As discussed, the ML-estimated C_11 of yttrium calcium telluride (Y2.2Ca0.8Te4) is 60 GPa.
Students should remember that manganese fluoride (MnF4) has an ML-estimated C11 of 47.5 gigapascals.